Estimated by a model fitted to DFT

Pnma Ni3B(001) on Pmn21 Cu2CdGeS4(010) by ML-r²SCAN+rVV10 (remark: this method failed a lab check: work of separation) -> work of separation W_sep 1.73 J/m²
Fm-3m InTe(110) on I-42d CuAlTe2(001) by ML-r²SCAN+rVV10 (remark: this method failed a lab check: work of separation) -> work of separation W_sep 0.44 J/m²
P4/mmm FeNi (001) with a P63/mcm Sc5Si3 (0001) overlayer by ML-r²SCAN+rVV10 -> work of separation W_sep 3.64 J/m²
P6/mmm NdGa2 (10-12) with a Fm-3m Au (111) overlayer by ML-r²SCAN+rVV10 -> work of separation W_sep 2.43 J/m²
Fm-3m Ir (110) with a Fm-3m Rh2P (110) overlayer by ML-r²SCAN+rVV10 -> work of separation W_sep 4.6 J/m²
P6/mmm AlB2 (0001) with a Fddd TiSi2 (111) overlayer by ML-r²SCAN+rVV10 -> work of separation W_sep 2.09 J/m²
P63/mmc Os(0001) on Pm-3m FeNi3(111) by ML-r²SCAN+rVV10 -> work of separation W_sep 5.11 J/m²
Fd-3m Gd2Ti2O7 (110) with a P4/mbm Hf3Si2 (110) overlayer by ML-r²SCAN+rVV10 (remark: this method failed a lab check: work of separation) -> work of separation W_sep 2.92 J/m²